Learned estimates of DFT results for known or invented materials (not first-principles results)

Y2O3-Al2O3-TiO2 glass (37.9 mol% Al2O3 and 5.8 mol% TiO2, balance Y2O3) by ML-r2SCAN+rVV10 (remark: a learned potential made the glass) => Young modulus 119 GPa
Si0.12C0.68H0.2 glass (1.977 g/cc) by ML-r2SCAN+rVV10 (remark: a learned potential made the glass) => Young modulus 139 GPa
Si33Sn28Ge25Sb14 glass by ML-r2SCAN+rVV10 (remark: a learned potential made the glass) => Young modulus 65 GPa
S84In16 glass by ML-r2SCAN+rVV10 (remark: a learned potential made the glass) => Young modulus 18.0 GPa
amorphous Ta9Se51Te40 by ML-r2SCAN+rVV10 (remark: a learned potential made the glass) => Young modulus 18.6 GPa
N42Hf38H20 glass (2.112 g/cc) by ML-r2SCAN+rVV10 (remark: a learned potential made the glass) => Young modulus 163 GPa
Se82In9S9 glass by ML-r2SCAN+rVV10 (remark: a learned potential made the glass) => Young modulus 14.7 GPa
Hf0.64La0.3Al0.06O0.63N0.8 glass by ML-r2SCAN+rVV10 (remark: a learned potential made the glass) => Young modulus 122 GPa
SiO2-Al2O3-ZnO glass (21.2 mol% ZnO and 11.7 mol% Al2O3, balance SiO2) by ML-r2SCAN+rVV10 (remark: a learned potential made the glass) => Young modulus 74 GPa
amorphous Zn45Al42Bi13 oxide by ML-r2SCAN+rVV10 (remark: a learned potential made the glass) => Young modulus 95 GPa
amorphous Hf69La21Al10 oxide by ML-r2SCAN+rVV10 (remark: a learned potential made the glass) => Young modulus 128 GPa
Sb38Se29Ge17Te16 glass by ML-r2SCAN+rVV10 (remark: a learned potential made the glass) => Young modulus 24.9 GPa